MgWF6 [P-1] | ML-hybrid DFT (HSE06) | ε∞: 2.16
KAc2TaO6 (0 1 0) surface [C2/m] | ML-DFT (r2SCAN) | surface energy σ: 0.83 J m⁻²
SrMg2As2 [P-3m1], Va_As | ML-DD-RSH-CAM (remark: further charges may be stable) | (+/0) level relative to the valence band maximum: 2.08 eV
potassium oxide (111)/arsenic telluride (100) interface | ML-r2SCAN+rVV10 with HSE06 band edges | valence band lineup (K2O measured from As2Te3): -0.07 eV